Output of a DFT surrogate for known or invented materials (not simulated directly).

δ-NbN(100)/KYS₂(10-14), lattice match 3 was studied in ML-r²SCAN+rVV10 with HSE06 band edges (remark: this method failed a lab check), where its Schottky barrier height for electrons equals 0.60 eV.
Cu₂SrTiO₄ [C2/m, No. 12] was studied in ML-r²SCAN+U (remark: without LO-TO splitting), where its maximum zone-center phonon frequency (no LO-TO splitting) equals 729 cm^-1.